Neural-network predictions:

With ML-r²SCAN, we obtain for Co₂ZnGa [I4/mmm] a shear modulus of elasticity of 83 GPa.
Calculations on Ag migration by the vacancy mechanism in Ba5Dy5Ag5Te9Se6 [Cmcm] (charge: 1, path: the easiest) with ML-HSE06 on a learned potential's paths yield a migration energy barrier of 0.89 eV.
With ML-r²SCAN, we obtain for a (0001)-oriented surface of RaSbAsO₆ [P-31c] (from the bulk band edges) an IP of 4.32 eV.
With ML-r2SCAN+rVV10, we obtain for melt-quenched amorphous Si–Mg–Te–O (25.6 at.% Si, 8.3 at.% Mg, 2.2 at.% Te and 63.9 at.% O) (remark: a learned potential made the glass) a mass density (ρ) of 2.69 g/cc.
With ML-HSE06, we obtain for RbYAl4CdCo2Se11 [P21] a predicted band gap Eg of 2.86 eV.
With ML-r²SCAN, we obtain for Pd8Sb2Se [C2/m] a bulk modulus B0 of 137 GPa.
With ML-r²SCAN, we obtain for Pb₃SbTe₂ [Immm] a shear modulus of elasticity of 18.2 GPa.
With ML-r²SCAN, we obtain for TiNi₄ [I4/m] a predicted band gap Eg of 0.00 eV.
With ML-r2SCAN+U, we obtain for Hf₃V₂WO₁₃ [P2₁/c] a mh* of 8.8 m_0.
With ML-r2SCAN+U, we obtain for MgCdAu2F12 [P1] a mh* of 12.1 m_0.
Calculations on Bi (0001) on top of Na₂O (111) (antifluorite type) with ML-r2SCAN+rVV10 with HSE06 band edges yield an n-SBH of 2.54 eV.
Calculations on CuZn (110) on top of InTaO₄ (010) (wolframite type) with ML-r2SCAN+rVV10 with HSE06 band edges yield an n-SBH of 1.84 eV.
With ML-HSE06, we obtain for the (001) surface of Ga2Co9Cu12BO24 [P4/nmm] (from the bulk band edges) an IP of 5.31 eV.
Calculations on tetragonal Ta₂Se (001)/tetragonal Sr₂TiO₄ (110) with ML-r2SCAN+rVV10 with HSE06 band edges (remark: this method failed a lab check) yield an n-SBH of 0.61 eV.
Calculations on the CdTe₀.₆₈₇₅S₀.₃₁₂₅/In₀.₃₁₂₅Al₀.₆₈₇₅As₀.₅₆₂₅Sb₀.₄₃₇₅ heterojunction, strained to In₀.₂₅Al₀.₇₅Sb (001) with ML-HSE06 + spin-orbit coupling (remark: this method failed a lab check) yield an electron barrier from CdS₀.₃₁₂₅Te₀.₆₈₇₅ into In₀.₃₁₂₅Al₀.₆₈₇₅As₀.₅₆₂₅Sb₀.₄₃₇₅ of 0.38 eV.
Calculations on P63/mmc Cr2AlC(10-10) on I4/mmm HfH2(101) with ML-r2SCAN+rVV10 (remark: this method failed a lab check) yield an ideal work of separation of 2.05 J/m².